Approximate values from a learned model (not first-principles results)

Task: estimate the ML-DFT-r2SCAN result for Zr6V5Fe9Cu7Si4 (space group P4mm).
Answer: electronic density of states at the Fermi level N(EF) 0.557 per eV per atom

Q: What does ML-DFT-r2SCAN give for Ti6SiP (space group Pm-3)?
A: The electronic density of states at the Fermi level N(EF) is 1.05 per eV per atom.

Task: estimate the ML-DFT-r2SCAN result for Lu3Cu4Si4 (space group Immm).
Answer: electronic density of states at the Fermi level N(EF) 0.185 per eV per atom

Task: estimate the ML-DFT-r2SCAN result for Ni3Sn2SbPt13W2 (space group P4/mmm).
Answer: electronic density of states at the Fermi level N(EF) 0.527 per eV per atom

Q: What does ML-DFT-r2SCAN give for YScZn (space group C2/m)?
A: The electronic density of states at the Fermi level N(EF) is 0.72 per eV per atom.

Q: What does ML-DFT-r2SCAN give for YSc2MgIn4 (space group R-3m)?
A: The electronic density of states at the Fermi level N(EF) is 0.560 per eV per atom.

Task: estimate the ML-DFT-r2SCAN result for Pd8NbSe2 (space group C2/m).
Answer: electronic density of states at the Fermi level N(EF) 0.516 per eV per atom

Task: estimate the ML-DFT-r2SCAN result for YPd2Zn10 (space group Fmmm).
Answer: electronic density of states at the Fermi level N(EF) 0.390 per eV per atom

Q: What does ML-DFT-r2SCAN give for FeAgGe2Rh6 (space group P2_1)?
A: The electronic density of states at the Fermi level N(EF) is 0.565 per eV per atom.

Q: What does ML-DFT-r2SCAN give for Ca5Ga2Ag6Te3 (space group C2/m)?
A: The electronic density of states at the Fermi level N(EF) is 0.275 per eV per atom.

Task: estimate the ML-DFT-r2SCAN result for Ca2IrO4 (space group I4/mmm).
Answer: electronic density of states at the Fermi level N(EF) 0.285 per eV per atom

Q: What does ML-DFT-r2SCAN give for Ti4AgSn (space group C2/m)?
A: The electronic density of states at the Fermi level N(EF) is 0.625 per eV per atom.

Q: What does ML-DFT-r2SCAN give for Si3PbO (space group P-3m1)?
A: The electronic density of states at the Fermi level N(EF) is 0.084 per eV per atom.

Q: What does ML-DFT-r2SCAN give for HfNb2Pd9 (space group I4/mmm)?
A: The electronic density of states at the Fermi level N(EF) is 0.367 per eV per atom.

Task: estimate the ML-DFT-r2SCAN result for Nb2TlAs2 (space group Pm-3m).
Answer: electronic density of states at the Fermi level N(EF) 0.571 per eV per atom

Task: estimate the ML-DFT-r2SCAN result for La5Si3N (space group P6_3/mcm).
Answer: electronic density of states at the Fermi level N(EF) 0.129 per eV per atom